Estimates from a network trained on simulations for known or invented materials (not first-principles results).

ML-DFT (r2SCAN) run on Dy₂Ce₂O₇ (Fd3̄m), at T = 300 K finished: frequency ω at which the normalized cumulative κL reaches 50% = 47.0 cm^-1
ML-DFT (r2SCAN) run on SnWO₄(TeO₃) (P2₁/c), at T = 300 K finished: frequency ω at which the normalized cumulative κL reaches 50% = 45.1 cm^-1
ML-DFT (r2SCAN) run on Sr2Ba2P2O (I-4), at 300 K finished: frequency ω at which the normalized cumulative κL reaches 50% = 32.9 cm^-1
ML-r²SCAN+rVV10 run on Ra₂ZnSbAs (P2₁/m), at T = 300 K finished: frequency ω at which the normalized cumulative κL reaches 50% = 28.0 cm^-1